Surrogate-model predictions

Lu on Hf's site next to W on Hf's site in o-HfO2 (Pca21) was studied in ML-HSE06, where its binding energy (positive if they attract) (between neutral defects) equals 3.15 eV.
Within surrogate HSE06, a complex of substitutional Ga on the C sublattice and a C_i interstitial in 4H-SiC is found to have a complex binding energy with E_F at mid-gap of 1.85 eV.